Machine-learning estimates for known or invented materials:

Formula	Symmetry	System	Method	Remark	Result
interface of In0.1875Al0.6875Ga0.125N with ZnO on a (0001) GaN substrate	-	-	ML-HSE06 with spin–orbit coupling	this method failed a lab check	electron barrier from the first layer into the second -0.6 eV
AgInS2	I-42d	Mg on In's site, in the growth that favours it most	ML-r2SCAN with HSE06 band edges	further charges may be stable	formation energy with Fermi level in mid gap 0.5 eV